These calculated values have been blurred a little, so none is exact

wurtzite GaN, Ta atom at an interstitial site [+3] by approximate r2SCAN (remark: In r2SCAN a form with the displaced host atom further from the guest, or the host further rearranged, lies up to 0.2 eV below the lowest compact form) -> hopping barrier for long-range diffusion (within the (0 0 1) plane) 1.28 eV
Hf0.5Zr0.5O2 in hafnia's polar orthorhombic form, with Hf and Zr in alternate (001) planes, interstitial Sb atom carrying total charge +5 by approximate r2SCAN (remark: The r2SCAN search in the smaller supercell gave a path whose top lies 0.3 eV above this path's highest saddle in that same cell; In r2SCAN the search met a form with two or more host atoms on other elements' sites, 2.4 eV under the path's top) -> long-range migration barrier (within the (0 1 0) plane) 2.25 eV
ZnTe (F-43m), Mg migration by the vacancy mechanism, zinc-blende, on Zn's site, paired with a vacancy of Zn, charge -2 by approximate r2SCAN -> energy barrier for diffusion (excluding formation) (in all three dimensions) 1.3 eV
LaAlO3, +2 state of interstitially diffusing Ca, rhombohedral by approximate HSE06 -> migration barrier (along [1 2 -1]) 1.08 eV
CaF2 (Fm-3m), chromium migration by the interstitial mechanism, fluorite-type, charge +3, unpaired electrons: 3 by approximate r2SCAN -> rate-limiting migration barrier (in all three dimensions) 1.54 eV
TiO2, Cr interstitial, q = +3, anatase, unpaired electrons: 3 by approximate r2SCAN -> migration energy (in all three dimensions) 0.84 eV
rock-salt MgO, interstitial S atoms, q = 0 by approximate r2SCAN -> migration enthalpy (in all three dimensions) 0.64 eV
rock-salt TaC, Mg_Ta bound to a nearest-neighbour Ta vacancy by approximate r2SCAN (remark: The lowest form has the vacancy as far from the guest as the definition allows, so they may repel, and be kept together only by the definition) -> hopping barrier for long-range diffusion (in all three dimensions) 4.91 eV
NiSi, interstitial B atoms, orthorhombic by approximate r2SCAN -> activation energy for migration (along [1 0 0]) 1.09 eV
ZrO2 (P21/c), vanadium migration by the interstitial mechanism, monoclinic, charge +2, unpaired electrons: 3 by approximate r2SCAN meta-GGA -> migration barrier along [1 0 1] 2.33 eV
Al2O3 (C2/m), Zn migration by the interstitial mechanism, θ-phase, charge +2 by approximate HSE06 -> migration barrier (along [0 1 0]) 0.58 eV
zircon, ZrSiO4, Ti interstitial [+4] by approximate r2SCAN (remark: In r2SCAN a form with the displaced host atom further from the guest, or the host further rearranged, lies up to 0.6 eV below the lowest compact form) -> migration barrier (along [0 0 1]) 0.33 eV